Machine-learning estimates, not calculations

ML-r2SCAN+rVV10 run on MnPt(110)/CaGa4O7(100) stack (remark: this method failed a lab check: work of separation) finished: work of separation per unit area = 1.9 J/m^2
ML-r2SCAN+rVV10 run on Pbam Ti9Se2(010) on Pnma PdGe(111) finished: work of separation per unit area = 2.3 J/m^2
ML-r2SCAN+rVV10 run on Ta6S(100)/LiB3O5(100) stack (remark: this method failed a lab check: work of separation) finished: work of separation per unit area = 0.9 J/m^2
ML-r2SCAN+rVV10 run on Ag2O3(010)/Cu2GeS3(010) stack finished: work of separation per unit area = 2.7 J/m^2
ML-r2SCAN+rVV10 run on Mg(0001)/cubic HfO2(111) stack (remark: this method failed a lab check: work of separation) finished: work of separation per unit area = 0.6 J/m^2
ML-r2SCAN+rVV10 run on Pm-3m Ni3Si(110) on Cmcm TiSi2(021) finished: work of separation per unit area = 4.4 J/m^2
ML-r2SCAN+rVV10 run on Sr2NBr(10-14)/CuAlTe2(110) stack finished: work of separation per unit area = 0.8 J/m^2
ML-r2SCAN+rVV10 run on YPt2(110)/MgF2(100) stack (remark: this method failed a lab check: work of separation) finished: work of separation per unit area = 1 J/m^2
ML-r2SCAN+rVV10 run on GeF2(011)/NaF(100) stack finished: work of separation per unit area = 0.4 J/m^2
ML-r2SCAN+rVV10 run on Ag2O(100)/SrTe(100) stack finished: work of separation per unit area = 1.7 J/m^2
ML-r2SCAN+rVV10 run on Y4C5(010)/Nb3B4(101) stack finished: work of separation per unit area = 3.7 J/m^2
ML-r2SCAN+rVV10 run on Imm2 SrSi6N8(010) on P21 Te2O5(100) finished: work of separation per unit area = 3.9 J/m^2
ML-r2SCAN+rVV10 run on Pm-3m TiRu(110) on F-43m CdSe(111)A (remark: this method failed a lab check: work of separation) finished: work of separation per unit area = 1.8 J/m^2
ML-r2SCAN+rVV10 run on Nb3B4(001)/Zr9S2(001) stack finished: work of separation per unit area = 4.2 J/m^2
ML-r2SCAN+rVV10 run on CoGa(110)/ThO2(111) stack (remark: this method failed a lab check: work of separation) finished: work of separation per unit area = 0.8 J/m^2
ML-r2SCAN+rVV10 run on LaSe(100)/Na(100) stack finished: work of separation per unit area = 0.5 J/m^2
ML-r2SCAN+rVV10 run on Cmcm TaB(010) on Fm-3m LaSe(100) finished: work of separation per unit area = 2.1 J/m^2
ML-r2SCAN+rVV10 run on YScO3(001)/AlInP2(100) [zincblende (110)] stack finished: work of separation per unit area = 2.1 J/m^2
ML-r2SCAN+rVV10 run on InBi(001)/Lu2Si2O7(010) stack (remark: this method failed a lab check: work of separation) finished: work of separation per unit area = 0.5 J/m^2
ML-r2SCAN+rVV10 run on Cu(111) on ThO2(111) (remark: this method failed a lab check: a work of adhesion's change between two substrates) finished: interface separation energy = 1 J/m^2
ML-r2SCAN+rVV10 run on FePd(101)/W2C(101) stack finished: work of separation per unit area = 3.8 J/m^2
ML-r2SCAN+rVV10 run on PdAs2(111)/TiAl(101) stack finished: work of separation per unit area = 2.9 J/m^2
ML-r2SCAN+rVV10 run on P-3m1 PtTe2(0001) on P63/mmc Sc2O2S(0001) (remark: this method failed a lab check: work of separation) finished: work of separation per unit area = 0.3 J/m^2
ML-r2SCAN+rVV10 run on Fm-3m Au(111) on R-3m NaYS2(0001) (remark: this method failed a lab check: work of separation) finished: work of separation per unit area = 0.5 J/m^2
ML-r2SCAN+rVV10 run on VFeSb(110)/CuGaS2(101) stack finished: work of separation per unit area = 1.8 J/m^2
ML-r2SCAN+rVV10 run on Pbcn V2C(110) on P4/mmm TaRu(101) finished: work of separation per unit area = 4.5 J/m^2
ML-r2SCAN+rVV10 run on Ti4O5(101)/Ta5Ge3(110) stack finished: work of separation per unit area = 3.5 J/m^2
ML-r2SCAN+rVV10 run on KGa3(112)/BaO(100) stack finished: work of separation per unit area = 0.7 J/m^2
ML-r2SCAN+rVV10 run on Bi(0001)/SnF4(001) stack (remark: this method failed a lab check: work of separation) finished: work of separation per unit area = 0.4 J/m^2
ML-r2SCAN+rVV10 run on Cmcm HfSi2(010) on P-3m1 Sc2C(01-11) finished: work of separation per unit area = 2.8 J/m^2
ML-r2SCAN+rVV10 run on TaIr3(100)/Ag3Sn(001) stack finished: work of separation per unit area = 3.2 J/m^2
ML-r2SCAN+rVV10 run on TiN(100)/cubic La(100) stack finished: work of separation per unit area = 1.7 J/m^2